# Neural-network predictions (not calculations)

CrSiP (I4mm) by ML-r2SCAN meta-GGA -> incompressibility 168 GPa
monoclinic CoTi3CeSi11 (P2_1) by ML-r2SCAN meta-GGA -> formation energy -0.47 eV/atom
Cr2O3(10-11) grown on MgBe2N2(0001) by ML-r2SCAN+rVV10 (remark: this method failed a lab check) -> ideal work of separation (W_sep) 1.64 J/m^2
SrSnO3/Ca0.5Pb0.5Hf0.25Ge0.75O3 on BaSn0.25Ti0.75O3(001) by an ML model of a dielectric-dependent hybrid with spin–orbit coupling (remark: this method failed a lab check) -> valence band offset of SrSnO3 with respect to Ca0.5Pb0.5Hf0.25Ge0.75O3 -1.66 eV
triclinic Lu3O4 (P-1) by ML-r2SCAN meta-GGA -> formation energy -3.64 eV/atom
orthorhombic Sn2MgO5 (Cmcm), rhodium atom occupying an oxygen lattice site (Rh_O) by ML-r2SCAN with HSE06 band edges (remark: further charges may be stable) -> ε(+/0) − E_v 2.27 eV
Nd2GaO3N (I4mm) by ML-r2SCAN meta-GGA -> formation energy -2.61 eV/atom
monoclinic Ba2PdP2S8 (C2/m) by ML-r2SCAN meta-GGA -> estimated energy band gap 1.59 eV
(10-12) trigonal Ge2Sn surface (P-3m1) by ML-r2SCAN+rVV10 -> surface energy per unit area 0.92 J/m^2
Al0.5625Ga0.4375Sb–AlSb heterointerface (substrate: In0.375Al0.625Sb(110)) by ML-HSE06 with spin–orbit coupling (remark: this method failed a lab check) -> conduction band offset of AlSb with respect to Al0.5625Ga0.4375Sb 0.28 eV
Re3Au gate electrode on HfO2 by ML-r2SCAN meta-GGA (remark: a learned potential made the glass) -> unrelaxed W_sep 1.20 J/m^2
NbGa3/Si(110) Schottky junction, with segregated Te by ML-r2SCAN meta-GGA -> areal energy density of the interface 1.14 J/m^2
triclinic KF5 (P1) by ML-r2SCAN and HSE06 -> low-frequency dielectric constant 6.13
ErBi/ZnSe(110) Schottky junction by ML-r2SCAN with HSE06 band edges (remark: this method failed a lab check; 4f levels left out) -> φ_Bn 0.53 eV
Na2S(111)/CaMg2Sb2(0001) by ML-r2SCAN+rVV10 with HSE06 band edges -> valence band offset of Na2S with respect to CaMg2Sb2 -2.62 eV
Cs4Rb2PbBr8 (P1) by ML-r2SCAN+rVV10 -> average electron effective mass 1.99 m₀
amorphous Sc0.46Ti0.35Y0.19O1.675 by ML-r2SCAN meta-GGA (remark: a learned potential made the glass) -> estimated band gap including tail states 3.33 eV
amorphous Al0.64Zr0.27P0.09O1.725 by ML-r2SCAN meta-GGA (remark: a learned potential made the glass) -> dielectric constant κ (static) 11.4
Rb2CaCeS4 (P2/m) by ML-r2SCAN+rVV10 -> estimated energy band gap 1.23 eV
orthorhombic CsOH (Pnma), strontium atom occupying a cesium lattice site (Sr_Cs), growth conditions giving the lowest defect formation energy by ML-r2SCAN with HSE06 band edges (remark: further charges may be stable) -> formation energy with the Fermi level at midgap 0.23 eV
monoclinic YLaTl2Se4 (P2/m), zirconium atom occupying a lanthanum lattice site (Zr_La), growth conditions giving the lowest defect formation energy by ML-r2SCAN with HSE06 band edges (remark: further charges may be stable) -> formation energy with the Fermi level at midgap 0.65 eV
amorphous Mo84W16 oxide by ML-r2SCAN+rVV10 (remark: a learned potential made the glass) -> mass per unit volume 4.72 g/cm^3
cubic Os (Fd-3m), isolated Hf impurity by ML-r2SCAN meta-GGA -> heat of solution ΔH_sol from the pure element -0.53 eV
amorphous Al0.44Fe0.37B0.13C0.06 by ML-r2SCAN meta-GGA (remark: a learned potential made the glass) -> mass per unit volume 4.80 g/cm^3